Task: estimate the ML-r²SCAN result for Ba3Ga2SnZn (Imm2).
Answer: formation energy per atom including spin-orbit coupling -0.6 eV atom⁻¹

Task: estimate the ML-r2SCAN+U result for NiTcLa2O6 (P2_1/c, No. 14).
Answer: F_vib(100 K) 56 meV/atom

Task: estimate the ML-r2SCAN+rVV10 result for RbTaSBr4 (C2).
Answer: m_h* (DOS) 6 m₀

Task: estimate the ML-r²SCAN result for Sr9Hf6CoGe8Pd9 (P4/mmm, No. 123).
Answer: lightness (L*) 72